# Estimates from a network trained on simulations for known or invented materials

ML-r²SCAN+rVV10 on a learned potential's paths run on ZnSe (zinc(II) selenide) (P6_3mc), Zn vacancy hopping, ion charge: 2, path: the easiest finished: Em = 1.1 eV
ML-r²SCAN+rVV10 run on P-3m1 Mg3Sb2(0001) on Fd-3m ZrW2(111) (remark: this method failed a lab check) finished: W_sep = 3.0 J m-2
ML-r²SCAN with HSE06 band edges run on NiP3 on GaN(000-1) (remark: this method failed a lab check) finished: ΦBn = 0.5 eV
ML-r2SCAN run on Sn6O (Fddd), (001) face finished: vacuum work function = 4.4 eV
an ML model of the study of adsorption in HSE06+D4 (starting from r²SCAN's structures) run on InAuZr4C2 (P-6m2), (20-21) face finished: adsorption energy ΔE_O calculated with HSE06+D4 = -2.8 eV
ML-r²SCAN+rVV10 run on Tl (0001)/Sr-terminated SrHfO3 (101) (remark: this method failed a lab check) finished: W_sep = 0.6 J m-2
ML-r²SCAN+rVV10 run on Rb2RuBr2Cl4 (C2/m) finished: hole eff. mass = 4 m0
ML-r2SCAN run on amorphous La53Sb47 oxynitride with 5% N (remark: a learned potential made the glass) finished: estimated band gap including tail states = 3.0 eV
ML-r2SCAN run on non-crystalline Co72B22Si6 (remark: a learned potential made the glass) finished: volumetric mass density = 8.0 g/cm3
ML-r2SCAN run on Fe16Ti4Hf3Sb (P-43m), (210) face finished: surface formation energy = 2.4 J m-2
ML-r2SCAN run on BaSrTm2H2O4 (P212121) finished: r2SCAN high-frequency relative permittivity = 4.0
ML-r²SCAN+rVV10 with HSE06 band edges run on InScS2 (R3m), In self-interstitial, defect formation energy minimized over growth conditions (remark: further charges may be stable) finished: formation energy for EF in the middle of the band gap = 1.0 eV
ML-r2SCAN run on Mo88Ti8N4 glass (remark: a learned potential made the glass) finished: formation energy = 0.2 eV/atom
ML-r2SCAN run on Ta2Ba2TiTe6 (C2/m) finished: E_f = -1.0 eV/atom
ML-r²SCAN+U and HSE06 run on Ce4Mn4O11 (Pm) finished: high-frequency dielectric constant = 5.1
ML-r²SCAN+rVV10 run on K3RbCs4F8 (R-3m), (0001) face, from the bulk band edges finished: E_vac − E_VBM = 5.1 eV
ML-r²SCAN+rVV10 run on Na2BiCuCl6 (Fm-3m) finished: hole eff. mass = 1.1 m0
ML-r2SCAN run on Ta3La electrode on HfSiO4 (remark: a learned potential made the glass) finished: unrelaxed Wad = 2.0 J m-2
ML-r2SCAN run on fluorine in rhodium at 500 K finished: Gibbs free energy of grain boundary segregation = -1.4 eV
ML-r2SCAN run on ordered Hf0.125Zr0.625Ti0.25 (Immm), (101) face finished: surface formation energy = 1.8 J m-2
ML-r2SCAN run on CsSc4O(OH)3F8 (Pm), (10-1) surface finished: surface formation energy = 0.5 J m-2
ML-r2SCAN run on In3Ni2Y2 (C2/m) finished: estimated band gap Eg = 0.0 eV
ML-HSE06 on a learned potential's paths run on La11Nb6Cu3O33 (P1), Cu migration by the vacancy mechanism, charge: 2, path: the easiest finished: Em = 1.1 eV
an ML model of a dielectric-dependent hybrid + spin-orbit coupling run on junction between β-AlIn0.25Ga0.75O3 and β-Al1.25In0.25Ga0.5O3, coherently strained to (−201)-oriented β-Al0.75Ga1.25O3 (remark: this method failed a lab check) finished: VBO (β-AlIn0.25Ga0.75O3 relative to β-Al1.25In0.25Ga0.5O3) = 0.1 eV